{"formula": "CrSbO3", "sg": "Pnma", "xc": "ML-r2SCAN+U", "electron DOS effective mass [m_0]": 2.15}
{"formula": "AgNa3P2O7", "sg": "C222_1", "xc": "ML-DFT-r2SCAN", "electron DOS effective mass [m_0]": 0.60}
{"formula": "CrYTlI6", "sg": "C2", "xc": "ML-r2SCAN+U+rVV10", "electron DOS effective mass [m_0]": 4.1}
{"formula": "LaBTeO6", "sg": "P-31c", "xc": "ML-DFT-r2SCAN", "electron DOS effective mass [m_0]": 1.14}
{"formula": "Al2Cd2O5", "sg": "Ima2", "xc": "ML-DFT-r2SCAN", "electron DOS effective mass [m_0]": 0.32}
{"formula": "Al2Te2Se", "sg": "Imm2", "xc": "ML-r2SCAN+rVV10", "electron DOS effective mass [m_0]": 0.56}
{"formula": "Bi2CaSiO6", "sg": "Cc", "xc": "ML-DFT-r2SCAN", "electron DOS effective mass [m_0]": 1.14}
{"formula": "ZrSr6O8", "sg": "Fm-3m", "xc": "ML-DFT-r2SCAN", "electron DOS effective mass [m_0]": 0.66}
{"formula": "K4PbNp3O12", "sg": "Im-3m", "xc": "ML-DFT-r2SCAN", "electron DOS effective mass [m_0]": 6.3}
{"formula": "C12H14N2OW", "sg": "P-1", "xc": "ML-r2SCAN+rVV10", "electron DOS effective mass [m_0]": 7.2}
{"formula": "KTlRe2O8", "sg": "I-4", "xc": "ML-DFT-r2SCAN", "electron DOS effective mass [m_0]": 4.5}
{"formula": "Li2K2SbPS6", "sg": "I-42m", "xc": "ML-DFT-r2SCAN", "electron DOS effective mass [m_0]": 1.44}